Estimates for ideal, clean interfaces

Pm-3m YPt3(100) on P63mc CuI(10-10) by ML-r2SCAN+rVV10 (remark: this method failed a lab check: work of separation) => ideal work of separation (W$_{sep}$) 1.75 J/m2
TiGe$_2$ (111)/Ni$_3$B (001) stack by ML-r2SCAN+rVV10 => ideal work of separation (W$_{sep}$) 3.64 J/m2
LuVO$_4$ (110)/LiH (100) stack by ML-r2SCAN+rVV10 => ideal work of separation (W$_{sep}$) 0.43 J/m2
RbNdSe$_2$ (10$\bar{1}$4)/HfSe$_3$ (001) stack by ML-r2SCAN+rVV10 => ideal work of separation (W$_{sep}$) 0.36 J/m2
Co$_2$MnSn (100)/ZrGe$_2$ (010) stack by ML-r2SCAN+rVV10 => ideal work of separation (W$_{sep}$) 3.77 J/m2
Fm-3m Ni(100) on Pm-3n W(110) by ML-r2SCAN+rVV10 => ideal work of separation (W$_{sep}$) 5.21 J/m2
Ni$_3$N (11$\bar{2}$1)/hexagonal C (0001) stack by ML-r2SCAN+rVV10 => ideal work of separation (W$_{sep}$) 0.38 J/m2
ScB$_2$ (0001)/Pt$_3$Si (10$\bar{1}$) stack by ML-r2SCAN+rVV10 => ideal work of separation (W$_{sep}$) 4.52 J/m2
ZnO (11$\bar{2}$0)/t-ZrO$_2$ (100) stack by ML-r2SCAN+rVV10 => ideal work of separation (W$_{sep}$) 1.31 J/m2
CsCl (100)/BaH$_2$ (100) stack by ML-r2SCAN+rVV10 => ideal work of separation (W$_{sep}$) 0.43 J/m2
hexagonal La (0001)/Mg$_2$PN$_3$ (100) stack by ML-r2SCAN+rVV10 (remark: this method failed a lab check: work of separation) => ideal work of separation (W$_{sep}$) 1.62 J/m2
AgAlTe$_2$ (110)/ZnTe (110) stack by ML-r2SCAN+rVV10 => ideal work of separation (W$_{sep}$) 0.85 J/m2
I4/mmm Ca4P2O(110) on P63mc AlN(10-10) by ML-r2SCAN+rVV10 => ideal work of separation (W$_{sep}$) 1.05 J/m2
SrNbO$_3$ (101)/SrRuO$_3$ (010) stack by ML-r2SCAN+rVV10 => ideal work of separation (W$_{sep}$) 3.91 J/m2
MgAu (111)/CaF$_2$ (111) stack by ML-r2SCAN+rVV10 (remark: this method failed a lab check: work of separation) => ideal work of separation (W$_{sep}$) 0.6 J/m2
LaCuO$_3$ (01$\bar{1}$2)/CuBSe$_2$ (101) stack by ML-r2SCAN+rVV10 (remark: this method failed a lab check: work of separation) => ideal work of separation (W$_{sep}$) 1.42 J/m2
Sr$_2$SnS$_4$ (010)/La$_2$SiO$_5$ (10$\bar{1}$) stack by ML-r2SCAN+rVV10 => ideal work of separation (W$_{sep}$) 0.93 J/m2
α-W (110)/Ge$_2$ON$_2$ (110) stack by ML-r2SCAN+rVV10 (remark: this method failed a lab check: work of separation) => ideal work of separation (W$_{sep}$) 2.67 J/m2
R-3 MgPdF6(0001) on R-3c InF3(0001) by ML-r2SCAN+rVV10 => ideal work of separation (W$_{sep}$) 0.82 J/m2
TaMoN (001)/CsN$_3$ (112) stack by ML-r2SCAN+rVV10 (remark: this method failed a lab check: work of separation) => ideal work of separation (W$_{sep}$) 1.05 J/m2
Mn$_3$Ga (001)/LaSe (100) stack by ML-r2SCAN+rVV10 => ideal work of separation (W$_{sep}$) 1.61 J/m2
ZrC (100)/BaSe$_3$ (001) stack by ML-r2SCAN+rVV10 (remark: this method failed a lab check: work of separation) => ideal work of separation (W$_{sep}$) 1.08 J/m2
V$_2$GaC (0001)/Ru$_7$B$_3$ (0001) stack by ML-r2SCAN+rVV10 => ideal work of separation (W$_{sep}$) 6.03 J/m2
TaSi$_2$ (10$\bar{1}$0)/Ru (10$\bar{1}$1) stack by ML-r2SCAN+rVV10 => ideal work of separation (W$_{sep}$) 5.02 J/m2
CoSn$_2$ (110)/CaCd$_2$P$_2$ (10$\bar{1}$1) stack by ML-r2SCAN+rVV10 (remark: this method failed a lab check: work of separation) => ideal work of separation (W$_{sep}$) 0.88 J/m2
RuO$_2$ (100)/Nb$_3$B$_4$ (001) stack by ML-r2SCAN+rVV10 => ideal work of separation (W$_{sep}$) 4.81 J/m2
Ba$_3$SnO (110)/HfC (100) stack by ML-r2SCAN+rVV10 => ideal work of separation (W$_{sep}$) 0.75 J/m2
SrHfO$_3$ (010)/BaMoO$_4$ (001) stack by ML-r2SCAN+rVV10 => ideal work of separation (W$_{sep}$) 1.47 J/m2
A15 W (100)/ScSi (001) stack by ML-r2SCAN+rVV10 => ideal work of separation (W$_{sep}$) 4.01 J/m2
CuAl$_2$ (211)/Ra (110) stack by ML-r2SCAN+rVV10 => ideal work of separation (W$_{sep}$) 1.52 J/m2
Fm-3m PbTe(100) on P213 RuSi(100) by ML-r2SCAN+rVV10 => ideal work of separation (W$_{sep}$) 1.57 J/m2
Cr (111)/LaSeF (10$\bar{1}$2) stack by ML-r2SCAN+rVV10 (remark: this method failed a lab check: work of separation) => ideal work of separation (W$_{sep}$) 1.43 J/m2